Estimates, from a fitted model

compound | ML-estimated room-temperature thermal conductivity [W/(m K)]
Sr0.999La0.001F2.001, 7.6
Ca5Nb3O12F, 1.8
NaLu0.95In0.05F4, 3.2
Ag2Pd3S4, 1.3
Zn3Al2Si3O12, 3.9
CuGeSe3, 1.7
CsCN, 1.3
BiSnY, 15
KLaGe2S6, 1.0
Mg2Ge0.49Si0.51, 4.1
Ca0.94Ba0.06O, 9
Gd2.94Pb0.06Co5O12, 5.1
Ca0.44Sr0.56F2 (Fm-3m), 4.3
Ta2NiS6, 8
P2Se9, 1.6
TmNiN, 19